Rough figures, taken from calculations and perturbed at random.

The top of the highest hop in which the guest moves obtained with approximate hybrid DFT (HSE06) for diffusion of the F(O)-V(O) complex in corundum Al2O3 (R-3c, no. 167, charge state +1) (remark: At the highest saddle the closed shell isn't the lowest electronic state) is about 4.3 eV.
Approximate hybrid DFT (HSE06) predicts the migration barrier (along [0 0 1]) for diffusion of interstitial C in β-Si3N4 (P63/m, no. 176, charge state -2) to be 1.73 eV.
Modelling the Zn(Ga)–Li(i) complex in beta-Ga2O3 (C2/m, no. 12) with approximate hybrid DFT (HSE06), one finds that the transition level below conduction band (+2/+1) is about 3.59 eV.
Approximate hybrid DFT (HSE06) | the Al(Zn)–Na(Zn) complex in zinc blende ZnS (F-43m, no. 216) | binding energy (positive if they attract) (Al_Zn(+1) + Na_Zn(-1) → Al_Zn–Na_Zn(0)) | 0.73 eV
